Machine-learning estimates, not calculations

crystal	space group	system	functional	result
ordered Hf0.5Zr0.5O2	Pc, #7	defect pair of an Al atom occupying a Zr lattice site and a Ta atom occupying a Zr lattice site, ordered arrangement of the alloy atoms	surrogate HSE06 hybrid DFT	E_bind for Al_Zr^- + Ta_Zr^4- -> (Al_Zr-Ta_Zr)^5- (isolated defects minus complex) -0.23 eV
4H-SiC	P63mc	interstitial C next to interstitial K	ML-estimated HSE06 hybrid DFT	E_bind for C_i^2- + K_i^+ -> (C_i-K_i)^- (isolated defects minus complex) 2.01 eV
theta-Al2O3	C2/m	N on O's site next to interstitial F	surrogate HSE06 hybrid DFT	E_bind for N_O^0 + F_i^- -> (N_O-F_i)^- (isolated defects minus complex) 0.25 eV
cubic Y2O3	Ia-3	C on O's site next to Cl on O's site	estimated HSE06 hybrid DFT	E_bind for C_O^6+ + Cl_O^+ -> (C_O-Cl_O)^7+ (isolated defects minus complex) -1.09 eV
zinc-blende Si0.5Ge0.5	-	defect pair of a Ga atom occupying a Si lattice site and Fe in an interstitial position, ordered arrangement of the alloy atoms	surrogate HSE06 hybrid DFT	E_bind for EF = Ev + Eg/2 (isolated defects minus complex) 0.37 eV
monoclinic HfO2	-	defect pair of an Y atom occupying a Hf lattice site and Li in an interstitial position	ML-HSE06 hybrid DFT	E_bind for n-type limit, EF = Ec (isolated defects minus complex) -0.02 eV
bixbyite In2O3	Ia-3	As on O's site next to Li on In's site	ML-predicted HSE06 hybrid DFT	E_bind for neutral defects (isolated defects minus complex) 4.49 eV
sphalerite ZnTe	-	defect pair of a C atom occupying a Te lattice site and a Mg atom occupying a Zn lattice site	ML-predicted HSE06 hybrid DFT	E_bind for C_Te^2- + Mg_Zn^0 -> (C_Te-Mg_Zn)^2- (isolated defects minus complex) 0.29 eV
beta-Ga2O3	C2/m	Li on Ga's site next to Mo on Ga's site	ML-estimated HSE06 hybrid DFT	E_bind for Li_Ga^2- + Mo_Ga^+ -> (Li_Ga-Mo_Ga)^- (isolated defects minus complex) 1.05 eV
molybdenite (MoS2)	P63/mmc, #194	defect pair of an Al atom occupying a Mo lattice site and N in an interstitial position	estimated HSE06 hybrid DFT	E_bind for n-type limit, EF = Ec (isolated defects minus complex) 0.5 eV
wurtzite AlN	-	defect pair of a Hf atom occupying an Al lattice site and Cr in an interstitial position	estimated HSE06 hybrid DFT	E_bind for Hf_Al^+ + Cr_i^0 -> (Hf_Al-Cr_i)^+ (isolated defects minus complex) 0.78 eV
zinc-blende GaAs	F-43m, #216	defect pair of a Ta atom occupying a Ga lattice site and a vacant As site	ML-HSE06 hybrid DFT	E_bind for Ta_Ga^2+ + Va_As^+ -> (Ta_Ga-Va_As)^3+ (isolated defects minus complex) -0.07 eV
hexagonal GaN	-	defect pair of a Re atom occupying a Ga lattice site and a Sr atom occupying a Ga lattice site	surrogate HSE06 hybrid DFT	E_bind for neutral defects (isolated defects minus complex) 2.64 eV
diamond cubic Si	Fd-3m	As on Si's site next to Ge on Si's site	ML-estimated HSE06 hybrid DFT	E_bind for p-type limit, EF = Ev (isolated defects minus complex) -0.01 eV
monoclinic ZrO2	P21/c, #14	defect pair of a C atom occupying a Zr lattice site and vanadium in an interstitial position	ML-estimated HSE06 hybrid DFT	E_bind for neutral defects (isolated defects minus complex) 2.44 eV
B1 MgO	-	defect pair of a C atom occupying a Mg lattice site and F in an interstitial position	ML-predicted HSE06 hybrid DFT	E_bind for p-type limit, EF = Ev (isolated defects minus complex) 0.52 eV
cubic BAs	-	defect pair of a Hf atom occupying a B lattice site and a Sn atom occupying a B lattice site	ML-predicted HSE06 hybrid DFT	E_bind for EF = Ev + Eg/2 (isolated defects minus complex) -0.49 eV
zincite (ZnO)	-	defect pair of a Cu atom occupying a Zn lattice site and a Zr atom occupying a Zn lattice site	estimated HSE06 hybrid DFT	E_bind for EF = Ev + Eg/2 (isolated defects minus complex) 0.15 eV
cubic Sc2O3	Ia-3	Hf on Sc's site next to Ti on Sc's site	ML-estimated HSE06 hybrid DFT	E_bind for neutral defects (isolated defects minus complex) 0.73 eV
zinc-blende ZnSe	F-43m, #216	defect pair of an O atom occupying a Se lattice site and K in an interstitial position	ML-HSE06 hybrid DFT	E_bind for n-type limit, EF = Ec (isolated defects minus complex) 0.2 eV
β-Si3N4	P63/m, #176	defect pair of an Al atom occupying a Si lattice site and Fe in an interstitial position	surrogate HSE06 hybrid DFT	E_bind for Al_Si^- + Fe_i^+ -> (Al_Si-Fe_i)^0 (isolated defects minus complex) 0.86 eV
rutile TiO2	P42/mnm, #136	defect pair of a Na atom occupying a Ti lattice site and H in an interstitial position	ML-HSE06 hybrid DFT	E_bind for neutral defects (isolated defects minus complex) 3.24 eV
α-quartz GeO2	-	defect pair of a F atom occupying an O lattice site and Cr in an interstitial position	ML-HSE06 hybrid DFT	E_bind for F_O^- + Cr_i^+ -> (F_O-Cr_i)^0 (isolated defects minus complex) 1.9 eV
h-BN	-	defect pair of a Ca atom occupying a B lattice site and a Lu atom occupying a B lattice site	estimated HSE06 hybrid DFT	E_bind for Ca_B^+ + Lu_B^+ -> (Ca_B-Lu_B)^2+ (isolated defects minus complex) 1.3 eV
rutile SnO2	P42/mnm, #136	defect pair of a C atom occupying a Sn lattice site and a vacant Sn site	estimated HSE06 hybrid DFT	E_bind for C_Sn^0 + Va_Sn^0 -> (C_Sn-Va_Sn)^0 (isolated defects minus complex) 1.42 eV
low quartz (SiO2)	-	defect pair of a Zn atom occupying a Si lattice site and a Zr atom occupying a Si lattice site	ML-HSE06 hybrid DFT	E_bind for Zn_Si^+ + Zr_Si^0 -> (Zn_Si-Zr_Si)^+ (isolated defects minus complex) 0.58 eV
InGaZnO4	P2/m, #10	defect pair of a B atom occupying a Zn lattice site and H in an interstitial position, ordered arrangement of the alloy atoms	surrogate HSE06 hybrid DFT	E_bind for B_Zn^+ + H_i^+ -> (B_Zn-H_i)^2+ (isolated defects minus complex) 0.19 eV
zinc-blende CdTe	F-43m, #216	defect pair of a F atom occupying a Te lattice site and Cu in an interstitial position	surrogate HSE06 hybrid DFT	E_bind for EF = Ev + Eg/2 (isolated defects minus complex) -0.12 eV
ZB InP	-	defect pair of a Se atom occupying a P lattice site and a Te atom occupying a P lattice site	ML-predicted HSE06 hybrid DFT	E_bind for Se_P^+ + Te_P^+ -> (Se_P-Te_P)^2+ (isolated defects minus complex) -0.32 eV